Predictions of a model fitted to DFT for possibly hypothetical materials.

Formula & Symmetry & System & Theory & Remark & Result \\
\hline
BeSiP2 & I-42d & In on Be's site, in the growth that favours it most & ML-r2SCAN with HSE06 band edges & further charges may be stable & defect formation energy at mid-gap 0.59 eV \\
In(101) on LiYF4(112) (scheelite structure) & - & - & ML-r2SCAN+rVV10 with HSE06 band edges & - & electron injection barrier 3.64 eV \\
monoclinic Ba4InSn6Ge2Au7 & No. 5 & - & ML-r2SCAN meta-GGA & - & estimated VBM–CBM gap 0.00 eV \\
InxGa1−xSb (x = 0.3125)/Al0.625Ga0.375As0.1875Sb0.8125 on InAs(001) & - & - & ML-HSE06 + spin-orbit coupling & this method failed a lab check & conduction band lineup (Al0.625Ga0.375As0.1875Sb0.8125 measured from In0.3125Ga0.6875Sb) 0.49 eV \\
c-BN(110) with a PdBi2 overlayer & - & - & ML-r2SCAN with HSE06 band edges & this method failed a lab check & electron injection barrier 2.17 eV \\
LaMg2(111) on Pd16S7(110) & - & - & ML-r2SCAN+rVV10 & this method failed a lab check & work of interfacial separation 3.54 J m-2 \\
rhombohedral Bi2Te2S & No. 166 & - & ML-r2SCAN meta-GGA & - & optical permittivity ε_opt 18.2 \\
tetragonal LiZnGa3As4 & No. 111 & - & ML-r2SCAN meta-GGA & - & average linear thermal expansivity at T = 300 K 9.3 10⁻⁶/K \\
Be2Si2SbAs3 & P1 & interstitial H & an ML model of the study of a defect (r2SCAN, against HSE06's band edges) & further charges may be stable & ΔEf of the defect at midgap under optimal growth conditions for its formation 1.89 eV \\
amorphous NbGeSbS (atomic ratio Nb:Ge:Sb:S = 17:26:3:54) & - & - & ML-r2SCAN+rVV10 & a learned potential made the glass & mass per unit volume 3.67 g/cm3 \\
amorphous Be0.6Zr0.4O1.4 on GaSb & - & - & ML-r2SCAN with hybrid band edges & a learned potential made the glass; this method failed a lab check & electron barrier height 2.40 eV \\
amorphous Te66Zn34 oxide & - & - & ML-r2SCAN+rVV10 & a learned potential made the glass & E_form -1.24 eV atom⁻¹ \\